Machine-learning estimates, not calculations

Formula	Symmetry	Case	Method	Remark	Result
monoclinic HfO2	P21/c	Be atom occupying a Hf site paired with an Y_Hf substitution	surrogate HSE06	-	binding energy (positive if they attract) (Fermi level at mid-gap) -0.08 eV
beta-SiC	-	B on Si's site next to interstitial Cr	surrogate HSE06	-	binding energy of the complex formed via B_Si(0) + Cr_i(+2) → B_Si–Cr_i(+2) 2.5 eV
α-Al2O3	R-3c	C on Al's site next to interstitial Cu	ML-HSE06	shallow levels aren't counted	ε(-2/-3) referenced to the valence band edge 7.05 eV
Si-I	-	complex of Au substituting for Si and Pt at a Si site	estimated HSE06	-	binding energy of the pair in charge state 0 1.48 eV
beta-Ga2O3	C2/m	C on O's site next to interstitial C	surrogate HSE06	-	binding energy (positive if they attract) (C_O(0) + C_i(+1) → C_O–C_i(+1)) 1.64 eV